| Compound | Space group | System | Theory | Remark | Formation energy E_f of the defect with charge -1 for a Fermi level at the top of the valence band [eV] |
|---|---|---|---|---|---|
| ScAsSe3 | R3m, no. 160 | As antisite on the Se site, in the growth that favours it most | ML-r2SCAN+rVV10 with HSE06 band edges | further charges may be stable | 0.71 |
| YTeF | P2_1/m, no. 11 | native Y interstitial, in the growth that favours it most | ML-r2SCAN with HSE06 band edges | further charges may be stable | 5.89 |
| RuSi4P4 | P1, no. 1 | C replacing P, in the growth that favours it most | ML-r2SCAN with HSE06 band edges | further charges may be stable | 2.49 |
| Zn4Se3S | P-43m, no. 215 | N replacing Se, in the growth that favours it most | ML-r2SCAN with HSE06 band edges | further charges may be stable | 2.95 |